The (101) surface of HfMo2 in I4/mmm was studied in ML-r2SCAN+rVV10, where its E$_{vac}$ − E$_{F}$ equals 3.94 eV.
Cs$_{2}$PbO$_{3}$ in P6$_{3}$/mcm (at 300 K) was studied in ML-r2SCAN, where its phonon thermal conductivity of the isotopically pure crystal equals 1.94 W/mK.
A neutral As vacancy in Y3Cd2As4 in C2/m (As-rich) was studied in ML-r2SCAN+rVV10, where its formation energy equals 2.22 eV.
Within ML-HSE06, K$_{2}$MoO$_{2}$F$_{4}$ in Cm is found to have a predicted band gap of 5.19 eV.
melt-quenched amorphous germanium-silicon-selenium (27 at.% Ge, 25 at.% Si and 48 at.% Se) was studied in ML-r2SCAN+rVV10 (remark: a learned potential made the glass), where its Young's modulus (Y) equals 30.2 GPa.
Within ML-BEEF-vdW, on RPBE's structures, the ScZr$_{3}$As$_{4}$(100) surface in Pm$\bar{3}$m is found to have an O adsorption energy (BEEF-vdW) of -0.66 eV.
barium disilicate (BaSi$_{2}$O$_{5}$) in P2$_{1}$/c was studied in ML-r2SCAN+rVV10, where its predicted band gap equals 5.50 eV.
Mn$_{3}$Al$_{3}$Cr$_{2}$Au$_{9}$ in Cmmm was studied in ML-PBEsol, where its electrical resistivity at 300 K equals 23.0 micro-ohm cm.
Within ML-r2SCAN, SrCr$_{2}$Zn$_{3}$ in P6/mmm is found to have an ω$_{p}$ of 2.93 eV.
Within ML-r2SCAN+rVV10, melt-quenched amorphous Si$_{21.1}$Al$_{11.1}$Ti$_{3.6}$O$_{60.3}$N$_{3.9}$ (remark: a learned potential made the glass) is found to have a Young's modulus (Y) of 91 GPa.
monolayer MoSe2 on Bi(01-12) was studied in ML-r2SCAN+rVV10, where its unrelaxed interfacial cleavage energy equals 0.36 J/m².
Within ML-r2SCAN+rVV10 with HSE06 band edges, Zn$_{2}$SnO$_{4}$(001) [spinel (100)] with a SiGe(110) overlayer is found to have a ΔE$_{v}$ (film relative to the substrate) of 2.64 eV.
Ni$_{20}$Sb$_{9}$P$_{3}$O$_{48}$ in P$\bar{1}$ was studied in ML-r2SCAN, where its bulk modulus B equals 152 GPa.
Within ML-BEEF-vdW, Li$_{3}$DyBe$_{12}$Cu$_{4}$Pb in I4/mmm (remark: 4f levels left out) is found to have a predicted band gap of 0.00 eV.
Within ML-HSE06 + SOC, the Si$_{1-x}$Ge$_{x}$ (x = 0.96875)/Si$_{1-x}$Ge$_{x}$ (x = 0.5) heterojunction, (110) orientation, at the in-plane lattice constant of Ge (remark: this method failed a lab check) is found to have a ΔE$_{v}$ (first layer relative to the second layer) of 0.30 eV.
melt-quenched amorphous Sn$_{18.8}$In$_{8.7}$Hf$_{7.3}$O$_{65.2}$ was studied in ML-r2SCAN with HSE06's shift (remark: a learned potential made the glass; this method failed a lab check), where its predicted Tauc-plot optical bandgap equals 2.79 eV.
Sc3CoC4 on Ga2AsP(110) was studied in ML-r2SCAN, where its interfacial energy equals -0.01 J/m².
the hexagonal La(0001)/InN(0001)B interface, lattice match 4 was studied in ML-r2SCAN+rVV10 (remark: this method failed a lab check), where its ideal work of separation (W$_{sep}$) equals 3.49 J/m².
HfGe3O8 in P1 was studied in ML-r2SCAN, where its static dielectric constant κ equals 9.3.
Zn3MoO5 in Cmc21 was studied in ML-r2SCAN, where its static dielectric constant κ equals 18.1.
monolayer PtSe$_{2}$/NbN(100) was studied in ML-r2SCAN+rVV10 with HSE06 band edges (remark: this method failed a lab check), where its Schottky barrier Φ$_{n}$ equals 0.65 eV.
Cu2Zn2Al in Pm was studied in ML-r2SCAN, where its bulk modulus B equals 123 GPa.
MgI$_{2}$(0001) with a Si(100) overlayer was studied in ML-r2SCAN+rVV10 with HSE06 band edges, where its ΔE$_{v}$ (film relative to the substrate) equals 1.90 eV.
Within an ML model of a dielectric-dependent hybrid + SOC, the AgNbO$_{3}$/PbSn$_{x}$Ti$_{1-x}$O$_{3}$ (x = 0.5) heterojunction, (001) orientation, at the in-plane lattice constant of SrSnO$_{3}$ (remark: this method failed a lab check) is found to have a ΔE$_{v}$ (first layer relative to the second layer) of 0.01 eV.